Machine-learning estimates for known or invented materials (not calculations):

a-Si12As7Se81 (at.%) by ML-r2SCAN+D3 (remark: a learned potential made the glass) => predicted gap without tail states 1.79 eV
a-Mg0.59Si0.37Sc0.04O0.8N0.39 by ML-HSE06 (remark: a learned potential made the glass) => predicted gap with tail states 3.93 eV